Estimates for ideal, clean interfaces

estimated r2SCAN+rVV10 run on TaRuSb(100)/ZnTe(100) stack finished: work of separation = 1.79 J/m²
estimated r2SCAN+rVV10 run on CuPN2(101)/PbTi3O7(001) stack finished: work of separation = 1.03 J/m²
estimated r2SCAN+rVV10 run on Sr3V2O8(0001)/BaMg2Bi2(0001) stack finished: work of separation = 0.77 J/m²
estimated r2SCAN+rVV10 run on Co2MnGe(100)/TiN(100) stack finished: work of separation = 3.23 J/m²
estimated r2SCAN+rVV10 run on Ag(110)/LiC(112) stack (remark: this method failed a lab check: work of separation) finished: work of separation = 0.89 J/m²
estimated r2SCAN+rVV10 run on TmAu(111)/TiSi2(001) (Fddd) stack finished: work of separation = 2.75 J/m²
estimated r2SCAN+rVV10 run on CoSi2(110)/Lu2WO6(001) stack (remark: this method failed a lab check: work of separation) finished: work of separation = 1.59 J/m²
estimated r2SCAN+rVV10 run on Pd(111) on La2SiO5(−101) (remark: this method failed a lab check: a work of adhesion's change between two substrates) finished: work of separation = 1.22 J/m²
estimated r2SCAN+rVV10 run on HoTe(100)/CaSe(100) stack (remark: this method failed a lab check: work of separation) finished: work of separation = 0.91 J/m²
estimated r2SCAN+rVV10 run on LaPt2(110)/ZrB2(10-11) stack finished: work of separation = 3.09 J/m²
estimated r2SCAN+rVV10 run on Pd(111)/CuTe(001) stack finished: work of separation = 1.59 J/m²
estimated r2SCAN+rVV10 run on Ti2O(0001)/rock-salt NbN(100) stack finished: work of separation = 3.88 J/m²
estimated r2SCAN+rVV10 run on Re(0001)/VH2(111) stack finished: work of separation = 4.19 J/m²
estimated r2SCAN+rVV10 run on Na3AgO2(011)/TeO2(101) stack finished: work of separation = 1.08 J/m²
estimated r2SCAN+rVV10 run on Zr2Si(001)/Cu(111) stack finished: work of separation = 3.41 J/m²
estimated r2SCAN+rVV10 run on Rh(001) on O-ended PtCoO2(01−11) (remark: this method has passed no lab check, and failed one on pairs that react) finished: work of separation = 2.83 J/m²
estimated r2SCAN+rVV10 run on Pt(110)/ZnO(11-20) stack (remark: this method failed a lab check: work of separation) finished: work of separation = 1.87 J/m²
estimated r2SCAN+rVV10 run on I4/mcm Zr2Si(001) on Pmc21 ScAlN2(010) [wurtzite (10-10)] (remark: this method failed a lab check: work of separation) finished: work of separation = 2.24 J/m²
estimated r2SCAN+rVV10 run on AuSn(10-11)/TbAsO4(100) stack (remark: this method failed a lab check: work of separation) finished: work of separation = 0.57 J/m²
estimated r2SCAN+rVV10 run on K(110) on rock salt-structured TaN(001) (remark: this method has passed no lab check, and failed one on pairs that react) finished: work of separation = 0.68 J/m²
estimated r2SCAN+rVV10 run on LuMg(110)/CoSi2(111) stack finished: work of separation = 3.18 J/m²
estimated r2SCAN+rVV10 run on ZrGe(010)/Nb5Ge3(110) stack finished: work of separation = 3.14 J/m²
estimated r2SCAN+rVV10 run on MgF2(100)/HfGeO4(001) stack finished: work of separation = 0.92 J/m²
estimated r2SCAN+rVV10 run on Pnma PtSi(100) on Fm-3m Rh(111) finished: work of separation = 4.07 J/m²